These calculated values have been blurred a little, so none is exact.

For the Sb<sub>2</sub>Te<sub>3</sub> (0001) (R-3m)/SrMg<sub>2</sub>N<sub>2</sub> (0001) (P-3m1) heterojunction, we find the approximate r²SCAN+rVV10 with HSE06 band edges E<sub>c</sub>(Sb<sub>2</sub>Te<sub>3</sub>) - E<sub>c</sub>(SrMg<sub>2</sub>N<sub>2</sub>) to be about -2.69 eV.
At the approximate r²SCAN+rVV10 with HSE06 band edges level, the E<sub>c</sub>(SrMg<sub>2</sub>N<sub>2</sub>) - E<sub>c</sub>(CaTa<sub>4</sub>O<sub>11</sub>) for the SrMg<sub>2</sub>N<sub>2</sub> (0001) (P-3m1)/CaTa<sub>4</sub>O<sub>11</sub> (11-20) (P6<sub>3</sub>22) heterojunction is about 0.1 eV.
If approximate r²SCAN+rVV10 with HSE06 band edges is used for Fm-3m PbS(100) on P42/mnm SnO2(100), the resulting E<sub>c</sub>(PbS) - E<sub>c</sub>(SnO<sub>2</sub>) is about 1.60 eV.
The predicted E<sub>c</sub>(Si<sub>3</sub>Ge) - E<sub>c</sub>(CaF<sub>2</sub>) for P-4m2 Si3Ge(112) [diamond structure (110)] on Fm-3m CaF2(110), using approximate r²SCAN+rVV10 with HSE06 band edges, is about -2.44 eV.
For the E<sub>c</sub>(AlP) - E<sub>c</sub>(CsICl<sub>2</sub>) of the AlP (110) (F-43m)/CsICl<sub>2</sub> (01-12) (R-3m) heterojunction, approximate r²SCAN+rVV10 with HSE06 band edges yields -0.86 eV.
Note that the approximate r²SCAN+rVV10 with HSE06 band edges E<sub>c</sub>(Ag<sub>2</sub>SO<sub>4</sub>) - E<sub>c</sub>(BaSnO<sub>3</sub>) for the Ag<sub>2</sub>SO<sub>4</sub> (011) (Fddd)/BaSnO<sub>3</sub> (110) (Pm-3m) heterojunction is about 1.04 eV.
Based on approximate r²SCAN+rVV10 with HSE06 band edges, the E<sub>c</sub>(AgInSe<sub>2</sub>) - E<sub>c</sub>(AuBr) for I-42d AgInSe2(101) on P42/ncm AuBr(001) is estimated at -1.9 eV.
When the Ta<sub>3</sub>N<sub>5</sub> (001) (Cmcm)/Sr<sub>2</sub>Si (001) (Pnma) heterojunction is treated with approximate r²SCAN+rVV10 with HSE06 band edges, the E<sub>c</sub>(Ta<sub>3</sub>N<sub>5</sub>) - E<sub>c</sub>(Sr<sub>2</sub>Si) is -1.20 eV.
With approximate r²SCAN+rVV10 with HSE06 band edges, the E<sub>c</sub>(BN) - E<sub>c</sub>(BaMg<sub>2</sub>P<sub>2</sub>) for F-43m BN(110) on P-3m1 BaMg2P2(10-11) is 0.56 eV.
For the E<sub>c</sub>(CuI) - E<sub>c</sub>(InGaSb<sub>2</sub>) of the CuI (10-10) (P6<sub>3</sub>mc)/InGaSb<sub>2</sub> (100) (P-4m2) [zincblende (110)] heterojunction, approximate r²SCAN+rVV10 with HSE06 band edges yields about 2.20 eV.
In this work, the E<sub>c</sub>(MgAl<sub>2</sub>O<sub>4</sub>) - E<sub>c</sub>(PbTiO<sub>3</sub>) for the MgAl<sub>2</sub>O<sub>4</sub> (100) (Fd-3m)/PbTiO<sub>3</sub> (100) (P4mm) heterojunction at the approximate r²SCAN+rVV10 with HSE06 band edges level is about 2.72 eV.
Property: E<sub>c</sub>(CdS) - E<sub>c</sub>(InSe); system: the CdS (111)A (F-43m)/InSe (0001) (R3m) heterojunction; approximate r²SCAN+rVV10 with HSE06 band edges value: about 1.17 eV.
For the Cs<sub>2</sub>GeF<sub>6</sub> (111) (Fm-3m)/K<sub>2</sub>Pt (111) (Fm-3m) heterojunction, we find the approximate r²SCAN+rVV10 with HSE06 band edges E<sub>c</sub>(Cs<sub>2</sub>GeF<sub>6</sub>) - E<sub>c</sub>(K<sub>2</sub>Pt) to be 0.15 eV.
